README: all listed values are machine-learned estimates of what the stated method would give and should not be cited as calculations or measurements. Some random noise has been added.

Question: For S occupying one Si site placed at the Mo3Ga-on-silicon(110) interface (remark: an idealized interface), what is the interface segregation energy (lowest-energy interface site minus semiconductor bulk site) in ML-r2SCAN? Answer: about -2.94 eV.
With ML-r2SCAN, the segregation energy for substitutional As at the interface of beryllium on germanium(110) (remark: an idealized interface) is -1.12 eV.
Our ML-r2SCAN estimate of the interface segregation energy (referenced to the dopant inside the semiconductor, negative if the best interface site attracts it) for Sn at a site normally held by Si at the interface of trichromium silicide on silicon(001) (remark: an idealized interface) is -0.5 eV.
System: the N interstitial at the germanium(001) face beneath a layer of europium (bcc) (remark: an idealized interface); functional: ML-r2SCAN; best-site segregation energy (interface minus semiconductor interior): -3.9 eV.
